# A fitted model's guesses (not calculations)

Within ML-r²SCAN+rVV10, As6 La2 Mn3 Ta1 [C2/m] is found to have an intensity reflection coefficient at 550 nm of 42.1 %. Au1 Ca2 Ge3 [Fmmm] was studied in ML-DFT (r2SCAN), where its intensity reflection coefficient at 550 nm equals 46.4 %. Within ML-DFT (r2SCAN), Pd1 Re4 Y5 [P4/mmm] is found to have an intensity reflection coefficient at 550 nm of 49.5 %. Within ML-DFT (r2SCAN), Rh3 Si1 Y2 [R-3m] is found to have an intensity reflection coefficient at 550 nm of 57.0 %. Within ML-DFT (r2SCAN), Ga6 Pt9 Sr5 [Pmmm] is found to have an intensity reflection coefficient at 550 nm of 53.3 %. Ba3 Zr5 [Cmcm] was studied in ML-DFT (r2SCAN), where its intensity reflection coefficient at 550 nm equals 54.7 %. C4 Hf7 Po3 V1 [P-31m] was studied in ML-DFT (r2SCAN), where its intensity reflection coefficient at 550 nm equals 44.9 %. Within ML-DFT (r2SCAN), Co1 P2 W1 [P6_3/mmc] is found to have an intensity reflection coefficient at 550 nm of 46.8 %. Within ML-DFT (r2SCAN), Ga1 Zn1 [R-3m] is found to have an intensity reflection coefficient at 550 nm of 84.5 %. As4 Mg4 Pa1 Th3 [Amm2] was studied in ML-DFT (r2SCAN), where its intensity reflection coefficient at 550 nm equals 44.4 %. Within ML-DFT (r2SCAN), Be1 La1 Si1 [P6_3/mmc] is found to have an intensity reflection coefficient at 550 nm of 41.9 %. Within ML-DFT (r2SCAN), Co6 Nb1 Te1 [P4/mmm] is found to have an intensity reflection coefficient at 550 nm of 59.2 %. Cr1 Rh2 Ti3 [P4/mmm] was studied in ML-DFT (r2SCAN), where its intensity reflection coefficient at 550 nm equals 51.7 %. Within ML-DFT (r2SCAN), Al1 Au6 Ru12 Zn1 Zr9 [R3m] is found to have an intensity reflection coefficient at 550 nm of 53.7 %. Within ML-DFT (r2SCAN), Th2Cu6B3Rh6 [C2/m] is found to have an intensity reflection coefficient at 550 nm of 53.9 %. Within ML-DFT (r2SCAN), Ag1 Cu4 Fe3 [R-3m] is found to have an intensity reflection coefficient at 550 nm of 60.0 %. Within ML-DFT (r2SCAN), C2 O1 Ti6 [P4_2/mnm] is found to have an intensity reflection coefficient at 550 nm of 46.0 %. C1 Co2 Ni1 Zn1 [P4/mmm] was studied in ML-DFT (r2SCAN), where its intensity reflection coefficient at 550 nm equals 51.8 %. Ag4NiGa3 [Pmm2] was studied in ML-DFT (r2SCAN), where its intensity reflection coefficient at 550 nm equals 68.0 %. Ag1 O12 Ra4 Zr3 [Im-3m] was studied in ML-DFT (r2SCAN), where its intensity reflection coefficient at 550 nm equals 7.5 %. B2 Ir2 Sc1 [I4/mmm] was studied in ML-DFT (r2SCAN), where its intensity reflection coefficient at 550 nm equals 46.9 %. Within ML-DFT (r2SCAN), InTaAsO [P4/nmm] is found to have an intensity reflection coefficient at 550 nm of 42.7 %. Within ML-DFT (r2SCAN), Ba6In5Ag15Sn3Pd6 [P-3] is found to have an intensity reflection coefficient at 550 nm of 57.3 %. Au1 Co4 Se8 [F-43m] was studied in ML-DFT (r2SCAN), where its intensity reflection coefficient at 550 nm equals 42.2 %.